Rough figures, taken from calculations and perturbed at random

approximate HSE06 run on monoclinic HfO2, Ta at a site normally held by Hf as a nearest neighbour of an interstitial N atom (remark: Ta_Hf–N_i can rearrange into a lower defect; N_i can rearrange into a lower defect) finished: binding energy (positive if they attract) (between neutral defects) = 2.73 eV
approximate HSE06 run on zinc-blende InP (space group F-43m), single P vacancy in the first coordination shell of a vacancy left by a missing In atom (remark: v_In can rearrange into a lower defect) finished: pair binding energy (v_In(-3) + v_P(+1) → v_In–v_P(-2)) = 2 eV
approximate HSE06 run on alpha-Al2O3, nearest-neighbor pair of Zr at an Al site and C in place of one Al atom finished: binding energy (Fermi level at the valence band's top) = -0.1 eV
approximate HSE06 run on bixbyite Y2O3, Ca at a site normally held by Y in the first coordination shell of one N atom in place of a host O atom finished: reaction energy gain for Ca_Y(-1) + N_O(+3) → Ca_Y–N_O(+2) = 1.83 eV
approximate HSE06 run on β-Ga2O3, Li on the Ga sublattice next to a single Li atom replacing Ga finished: association energy for Li_Ga(-2) + Li_Ga(-1) → Li_Ga–Li_Ga(-3) = -0.36 eV
approximate HSE06 run on wurtzite ZnO, single Na atom replacing Zn paired with Na occupying one Zn site at nearest-neighbour distance (remark: a level of Na_Zn may be missing) finished: neutral complex dissociation energy = 0.83 eV
approximate HSE06 run on zinc-blende CdTe (space group F-43m), complex of Br at a Te site and a Cd vacancy finished: binding energy at E_F = the valence band's top = 0.56 eV
approximate HSE06 run on diamond-cubic Ge, indium substituting for germanium next to a vacancy on the germanium site finished: neutral-state association energy = 1.51 eV
approximate HSE06 run on 3C-SiC, B at a Si site paired with a missing C atom finished: fixed-charge binding energy for B_Si(-1) + v_C(+2) → B_Si–v_C(+1) = 2.12 eV
approximate HSE06 run on cuprite Cu2O, single O vacancy in the first coordination shell of a vacant O site finished: binding energy (positive if they attract) (between neutral defects) = -0.25 eV
approximate HSE06 run on wurtzite GaN, vacancy on the Ga sublattice with substitutional Mg on the Ga site as its nearest neighbour (remark: Mg_Ga–v_Ga can rearrange into a lower defect) finished: energy released by the reaction Mg_Ga(-1) + v_Ga(-2) → Mg_Ga–v_Ga(-3) = -0.69 eV
approximate HSE06 run on bixbyite In2O3 (space group Ia-3), N_O-Sn_In pair finished: fixed-charge binding energy for N_O(0) + Sn_In(+1) → N_O–Sn_In(+1) = -0.52 eV